1. orthorhombic Nb$_{5}$B$_{6}$(010)/tetragonal Ca$_{4}$Sb$_{2}$O(001) interface: ML-r2SCAN+rVV10 with HSE06 band edges (remark: this method failed a lab check) n-type SBH 0.05 eV
2. melt-quenched amorphous Si$_{91}$H$_{9}$ (at.%, density 2.414 g/cm³): ML-r2SCAN+rVV10 (remark: a learned potential made the glass) Young's modulus of elasticity 116 GPa
3. Y$_{3}$H$_{18}$Rh$_{2}$Au in P-1: ML-DFT (r2SCAN) electron effective mass 0.75 m_e
4. indium gallium arsenide (InGa$_{7}$As$_{8}$) in F-43m, point defect P$_{\mathrm{As}}$, in the growth regime where the defect forms most readily: ML-r2SCAN with HSE06 band edges (remark: further charges may be stable) formation energy with the Fermi level at midgap 0.01 eV
5. melt-quenched amorphous Si$_{94}$H$_{6}$ (at.%, density 2.427 g/cm³): ML-r2SCAN+rVV10 (remark: a learned potential made the glass) Young's modulus of elasticity 118 GPa
6. Cs2Ca(TeO3)2 in R-3m: ML-r2SCANh ion-clamped dielectric constant 3.00
7. Ga$_{2}$Ac$_{2}$Ge$_{3}$CO$_{14}$ in P-1: ML-hybrid DFT (HSE06) ion-clamped dielectric constant 3.31
8. barium magnesium zinc oxide (BaMg$_{7}$Zn$_{4}$O$_{12}$) in P3m1, (0001) face: ML-DFT (r2SCAN) surface energy 0.86 J/m2
9. barium copper antimonide (BaCu$_{2}$Sb$_{2}$) in I4/mmm, (103) face: ML-DFT (r2SCAN) workfunction 3.73 eV
10. Ta-Nb-Rh compound Ta$_{4}$Nb$_{5}$Rh$_{2}$ in Amm2: ML-DFT (r2SCAN) free-carrier plasma frequency 4.15 eV
11. zirconium tantalum palladium nitride (Zr$_{2}$Ta$_{3}$Pd$_{2}$N$_{2}$) in I4mm: ML-DFT (r2SCAN) room-temperature resistivity 40.8 uOhm cm
12. junction between Ga$_{0.4375}$Al$_{0.5625}$As and Al$_{0.3125}$In$_{0.6875}$P, coherently strained to (001)-oriented GaSb: ML-HSE06 + SOC (remark: this method failed a lab check) ΔE$_{c}$ (In$_{0.6875}$Al$_{0.3125}$P relative to Al$_{0.5625}$Ga$_{0.4375}$As) 0.08 eV
13. potassium strontium phosphide (KSrP) in P4/nmm, (001) face: ML-DFT (r2SCAN) surface energy 0.24 J/m2
14. SrMg$_{3}$C$_{4}$O$_{12}$ in R32, neutral point defect V$_{\mathrm{O}}$, O-rich limit: ML-DFT (r2SCAN) E$_{form}$ 4.83 eV
15. francium lithium tantalum sulfide (Fr$_{2}$LiTaS$_{4}$) in Fddd, S/Ta site exchange, charge: 0: ML-DFT (r2SCAN) energy required to interchange two atoms on nearby lattice sites 4.93 eV
16. SrHfO3/LaAl0.5Sc0.5O3 on SrSnO3(001): an ML model of a dielectric-dependent hybrid + SOC (remark: this method failed a lab check) ΔE$_{v}$ (SrHfO$_{3}$ relative to LaAl$_{0.5}$Sc$_{0.5}$O$_{3}$) -0.51 eV
17. barium copper sulfide (BaCu$_{2}$S$_{2}$) in P-3m1, neutral point defect V$_{\mathrm{Ba}}$, Ba-rich limit: ML-r2SCAN+rVV10 E$_{form}$ 3.96 eV
18. strontium thallium chloride (SrTlCl$_{4}$) in P2$_{1}$/c: ML-r2SCAN+rVV10 effective mass of a hole (m*$_{h}$) 5.5 m_e
19. Bi2MgVO6 in P21/c: ML-r2SCAN+U effective mass of a hole (m*$_{h}$) 3.5 m_e
20. aluminum bismuth arsenide (Al$_{12}$BiAs$_{11}$) in C2: ML-DFT (r2SCAN) ion-clamped dielectric constant (r²SCAN) 8.8
21. a-In$_{58}$Ga$_{16}$Sb$_{26}$: ML-r2SCAN+rVV10 (remark: a learned potential made the glass) density (d) 6.47 g/cm³
22. a-Ti$_{72}$Fe$_{5}$C$_{23}$: ML-DFT (r2SCAN) (remark: a learned potential made the glass) density (d) 4.75 g/cm³
23. NaRbS$_{2}$O$_{7}$ in P-1: ML-DFT (r2SCAN) ion-clamped dielectric constant 2.21
24. Ti16Ga5Sn15Rh4 in P1, neutral Ti vacancy, Ti-rich: ML-DFT (r2SCAN) E$_{form}$ 0.55 eV